These calculated values have been blurred a little, so none is exact

approximate r2SCAN run on SiO2, Mg_int with charge +2, α-quartz finished: diffusion barrier (along [0 0 1]) = 0.09 eV
approximate r2SCAN run on Ga2O3 (space group C2/m), vacancy-assisted C on O sites (with V_O) with charge 0, β-phase finished: diffusion barrier (along [0 1 0]) = 2.9 eV
approximate HSE06 run on orthorhombic YF3, interstitial W atoms, q = +2, unpaired electrons: 2 finished: migration barrier (along [0 1 0]) = 2 eV
approximate HSE06 run on wurtzite GaN, Li atom occupying a Ga site paired with substitutional Mn on the Ga sublattice finished: equilibrium binding energy at the conduction band's bottom = -0.83 eV
approximate HSE06 run on 2H-WSe2 (space group P63/mmc), 1NN complex of substitutional Cl on the Se site with the H_i defect finished: E(+2/+1) − E_VBM = 0.61 eV
approximate HSE06 run on wurtzite AlN, missing aluminum atom next to a vacancy on the nitrogen site (remark: at or just beyond a band edge in HSE06) finished: transition level for -2/-3 relative to the VBM = 5.25 eV
approximate HSE06 run on 4H-SiC, nearest-neighbour pair of an extra H atom between lattice sites and Mg at a site normally held by Si finished: charge-conserving binding energy for Mg_Si(-2) + H_i(+1) → Mg_Si–H_i(-1) = 2.3 eV
approximate HSE06 run on InGaZnO4 (space group P2/m), nearest-neighbour pair of Hf at a site normally held by In and a vacancy on the Zn sublattice, an ordered alloy (remark: the host may rearrange around Hf_In–v_Zn(+2); a lower state of Hf_In–v_Zn(+2) may be missing; the host may rearrange around v_Zn(+1); a lower state of v_Zn(+1) may be missing) finished: reaction energy gain for Hf_In(+1) + v_Zn(+1) → Hf_In–v_Zn(+2) = -0.21 eV
approximate r2SCAN run on ZnO, interstitial Be with charge +2, wurtzite finished: rate-limiting migration barrier (within the (0 0 1) plane) = 0.99 eV
approximate HSE06 run on monoclinic HfO2, In_Hf-Ti_Hf pair finished: binding energy of the -1 complex = 0.09 eV
approximate HSE06 run on monoclinic ZrO2, N_O-N_O complex (remark: N_O–N_O(+6) may not be converged) finished: +6/+4 thermodynamic level (from VBM) = 0.59 eV
approximate HSE06 run on bixbyite Sc2O3, first-neighbour pair formed by N at a site normally held by O and N on the O sublattice finished: transition level above valence band (+1/-2) = 3.02 eV
approximate HSE06 run on molybdenite (MoS2) (space group P63/mmc), one Re atom in place of a host Mo atom immediately neighbouring the Mo vacancy (remark: the donor level of Re_Mo is probably too deep) finished: Fermi-level-dependent binding energy at mid-gap = 1.13 eV
approximate HSE06 run on alpha-Al2O3 (space group R-3c), C_Al-Ti_Al pair (remark: C_Al–Ti_Al(-1) has rearranged away from the named sites) finished: association energy for C_Al(-1) + Ti_Al(0) → C_Al–Ti_Al(-1) = 0.75 eV
approximate HSE06 run on β-Si3N4, hafnium substituting for silicon next to silicon replacing a nitrogen atom (remark: some electrons of Hf_Si–Si_N(-3) may be the host's own; some electrons of Hf_Si(-2) may be the host's own) finished: charge-conserving binding energy for Hf_Si(-2) + Si_N(-1) → Hf_Si–Si_N(-3) = -0.23 eV
approximate r2SCAN run on TiC, Mn(Ti) diffusing via V(Ti), rock-salt (remark: The search reached its limit of time before it had tried every likely hop, so a lower path is likelier than usual; The C atoms round a vacancy of Ti can bond to each other in many ways, of which a search meets only some) finished: migration energy (in all three dimensions) = 6.99 eV
approximate HSE06 run on cubic Y2O3, O vacancy finished: ε(+1/0) above the valence band maximum = 4.04 eV
approximate HSE06 run on diamond cubic Si (space group Fd-3m), nearest-neighbor pair of a sodium atom at an interstitial site and a carbon atom occupying a silicon site finished: binding energy associated with C_Si(0) + Na_i(+1) → C_Si–Na_i(+1) = -0.52 eV
approximate HSE06 run on Hf0.5Zr0.5O2 in hafnia's polar orthorhombic form, with Hf and Zr in alternate (001) planes, single Al atom replacing Zr with the Sc_Hf substitutional defect as its nearest neighbour (remark: the host may rearrange around Al_Zr–Sc_Hf(0); Al_Zr–Sc_Hf can rearrange into a lower defect) finished: ε(0/-2) − E_V = 1.76 eV
approximate HSE06 run on C (space group Fd-3m), B_C-O_C pair finished: pair binding energy at total charge +1 = 3.91 eV
approximate HSE06 run on zircon-type ZrSiO4, nearest-neighbour pair of Al at a site normally held by Si and La substituting for Zr finished: fixed-charge binding energy for Al_Si(-1) + La_Zr(-1) → Al_Si–La_Zr(-2) = -0.31 eV
approximate HSE06 run on bixbyite In2O3, Zn atom occupying an In site beside Si at an In site finished: ε(+1/0) − E_V = 0.79 eV
approximate HSE06 run on zinc-blende ZnS, Ag_Zn-V_Zn complex (remark: Ag_Zn–v_Zn can rearrange into a lower defect) finished: transition level above valence band (-1/-2) = 1.53 eV
approximate HSE06 run on zinc-blende SiGe, single As atom replacing Si directly beside a vacancy left by a missing Ge atom, an ordered alloy (remark: As_Si–v_Ge(+1) can rearrange into a lower defect; As_Si–v_Ge(0) can rearrange into a lower defect; at or just beyond a band edge in HSE06) finished: +1/0 level relative to the VBM = 0.01 eV